Machine-learning estimates, not calculations

With surrogate hybrid DFT (HSE06), we obtain for an iron–boron defect pair (Fe(i)–B(i)) in h-boron nitride an association energy for E_F = E_v + E_g/2 (positive means attraction) of 0.82 eV. With surrogate hybrid DFT (HSE06), we obtain for Ge on Si's site next to P on Si's site in diamond cubic Si (space group Fd-3m) an association energy for neutral defects (positive means attraction) of -0.01 eV.